Estimates from a network trained on simulations for possibly hypothetical materials:

crystal, method, remark, p-type Schottky barrier [eV]
ScNi2(100)/MgI2(0001) stack, ML-r²SCAN+rVV10 with HSE06 band edges, this method failed a lab check, 3.67
P63/mmc Mg(10-10) on P42/mnm TiO2(100), ML-r²SCAN+rVV10 with HSE06 band edges, this method failed a lab check, 2.94
HfN(100)/SiC2N4(111) stack, ML-r²SCAN+rVV10 with HSE06 band edges, this method failed a lab check, 3.62
"ZrRu(110)/AlGaN2(100) [wurtzite (11-20)] stack, lattice match 4", ML-r²SCAN+rVV10 with HSE06 band edges, this method failed a lab check, 2.59